Estimated by a model fitted to DFT

According to ML-predicted hybrid DFT (HSE06), P on Al's site next to interstitial C in wurtzite AlN (P63mc) (remark: shallow levels aren't counted) has a transition level above valence band (0/-2) of 4.78 eV. At the ML-estimated hybrid DFT (HSE06) level, a B–Cl defect pair (BTi–ClO) in rutile titanium dioxide (P4$_2$/mnm, no. 136) (remark: shallow levels aren't counted) shows a transition level above valence band (+3/+2) of 0.52 eV. At the ML-estimated hybrid DFT (HSE06) level, a Mn–Ta defect pair (MnHf–TaHf) in ferroelectric orthorhombic hafnium oxide (remark: shallow levels aren't counted) shows a transition level above valence band (-1/-2) of 4.73 eV. According to ML-estimated hybrid DFT (HSE06), a Ba–Si defect pair (BaGa–SiN) in wurtzite gallium nitride (remark: shallow levels aren't counted) has a transition level above valence band (+4/+2) of 1 eV. According to ML-estimated hybrid DFT (HSE06), Pt on Si's site next to interstitial O in 4H-SiC (P63mc) (remark: shallow levels aren't counted) has a transition level above valence band (+2/+1) of 0 eV. At the estimated hybrid DFT (HSE06) level, an As–Sr defect pair (AsSi–SrHf) in hafnon (hafnium silicate) (remark: shallow levels aren't counted) shows a transition level above valence band (+1/-1) of 0.76 eV. According to ML-hybrid DFT (HSE06), a C–Be defect pair (C$_{\mathrm{Al}}$–Be$_{\mathrm{i}}$) in α-alumina (remark: shallow levels aren't counted) has a transition level above valence band (+1/-1) of 5.14 eV. According to ML-predicted hybrid DFT (HSE06), a S–vacancy defect pair (SO–VO) in HZO (HfZrO$_4$) (Pc, no. 7) (compositionally ordered alloy) (remark: shallow levels aren't counted) has a transition level above valence band (+4/+2) of 1.8 eV. At the surrogate hybrid DFT (HSE06) level, S on As's site next to interstitial Mn in zinc-blende GaAs (F-43m) (remark: shallow levels aren't counted) shows a transition level above valence band (+2/+1) of 0.48 eV. According to ML-predicted hybrid DFT (HSE06), a Li–Y defect pair (LiGa–YGa) in β-gallium oxide (remark: shallow levels aren't counted) has a transition level above valence band (+1/0) of 1 eV. At the ML-hybrid DFT (HSE06) level, an As–Y defect pair (AsSi–YSi) in diamond cubic silicon (remark: shallow levels aren't counted) shows a transition level above valence band (+2/+1) of 0.03 eV. At the estimated hybrid DFT (HSE06) level, a Ga–Ge defect pair (GaO–GeZr) in monoclinic zirconia (remark: shallow levels aren't counted) shows a transition level above valence band (+5/+3) of 1.74 eV. According to estimated hybrid DFT (HSE06), an As–Cl defect pair (As$_{\mathrm{C}}$–Cl$_{\mathrm{i}}$) in diamond (carbon) (remark: shallow levels aren't counted) has a transition level above valence band (0/-1) of 5.1 eV. According to estimated hybrid DFT (HSE06), a Hf–Si defect pair (HfW–SiW) in 2H-tungsten diselenide (remark: shallow levels aren't counted) has a transition level above valence band (0/-1) of 0.13 eV.